an ML model of a dielectric-dependent hybrid+SOC gives the LaAlxSc1−xO3 (x = 0.25)–La0.5Y0.5Al0.25Sc0.75O3 heterointerface on SrTiO3(001) (remark: this method failed a lab check) an electron barrier from the first layer into the second of 0.1 eV.
ML-r2SCAN predicts that non-crystalline Fe0.49Zr0.22Mo0.06B0.23 (remark: a learned potential made the glass) has a density of 7.1 g/cm³.
ML-r2SCAN with HSE06 band edges predicts that the H-terminated diamond(100)/Hf5Si3 interface (remark: this method failed a lab check) has an electron barrier of 4.8 eV.
ML-r2SCAN predicts that Ag16Au12Ba2Ga3Pt4 (space group No. 1) has an estimated band gap of 0.0 eV.
ML-r2SCAN gives the (100) surface of Sc5TiInAg7 (space group Pmn21) a work function of 3.8 eV.
ML-HSE06 gives C substituting for P in Cs2LiP (space group No. 63) (remark: further charges may be stable) a transition level above valence band (0/-1) of 1.5 eV.
ML-r2SCAN predicts that LaRu2Zn7 (space group No. 139) has a formation energy of -0.2 eV per atom.
an ML model of a learned potential gives SiTiOxNy glass (Si:Ti = 83:17, O:N = 71:29) a density of 2.7 g/cm³.
an ML model of the study of adsorption in HSE06 (starting from r2SCAN+rVV10's structures) predicts that the (11-20) Ni3Se8 surface (space group No. 148) has an adsorption energy of H by HSE06 of -0.1 eV.
ML-r2SCAN predicts that the (10-10) PdPt8 surface (space group No. 162) has a surface energy of 1.9 J/m².
ML-r2SCAN+rVV10 gives La2SbAs (space group P4/mmm) a formation energy of -1.6 eV per atom.
ML-HSE06 predicts that Si0.64Y0.21La0.15O1.82 glass (remark: a learned potential made the glass) has an estimated gap with tail states of 5.8 eV.
ML-r2SCAN gives GaMg2P2Ru5 (space group No. 127) a formation energy of -0.5 eV per atom.
ML-r2SCAN+rVV10 gives cadmium telluride (110) [F-43m] covered by calcium molybdate (112) [I41/a] (remark: this method failed a lab check) a work of separation of 0.4 J/m².
ML-r2SCAN predicts that La3MgRh (space group No. 107) has an estimated band gap of 0.0 eV.
ML-r2SCAN predicts that Ge/Cu site exchange in CaCuGe (space group No. 62) (charge: 0) has an energy to exchange two nearby atoms of 1.1 eV.
ML-r2SCAN+U and HSE06 gives CsPbPuCl6 (space group C2) an electronic permittivity of 2.8.
ML-r2SCAN+rVV10 predicts that Cs2CeBr5Cl (space group I4mm) has a mean electron effective mass of 42 electron masses.
ML-r2SCAN predicts that K2PuS4Sc (space group No. 10) has a hole mass of 2.7 m_e.
ML-r2SCAN+rVV10 gives CrCu5S8SiTa5 (space group No. 129) a formation energy of -0.7 eV per atom.
ML-r2SCAN gives Cu3LaS7TaTm (space group No. 31) (at T = 300 K) an isotopically pure lattice thermal conductivity of 0.9 W/(m K).
ML-r2SCAN gives the (1 0 2) As2O5 surface (space group No. 52) a surface energy of 0.6 J/m².
ML-r2SCAN+rVV10 predicts that GeKS4Tb (space group No. 4) has a hole mass of 1.1 m_e.
ML-r2SCAN predicts that Pt3Ga2Si4 (space group Pmmn) has a bulk modulus of 158 GPa.